Properties predicted by machine learning for known or invented materials:

Co8Si [I4/mmm] was studied in ML-r2SCAN (remark: without LO-TO splitting), where its highest phonon wavenumber at q = 0 (without LO–TO splitting) equals 319 cm-1.